Properties predicted by machine learning for known or invented materials:

ML-HSE06 hybrid DFT run on Sr2GaSbAs in P21/m finished: predicted VBM–CBM gap = 0.00 eV
ML-HSE06 hybrid DFT run on orthorhombic Zr₇Rh₈O₂₄ in Pmn2₁, no. 31 finished: predicted VBM–CBM gap = 1.32 eV
ML-HSE06 hybrid DFT run on Cd6H6FRuO2 in P-3 finished: predicted VBM–CBM gap = 0.21 eV
ML-HSE06 hybrid DFT run on Ag2HgSiO2S2 in Pmn21 finished: predicted VBM–CBM gap = 1.36 eV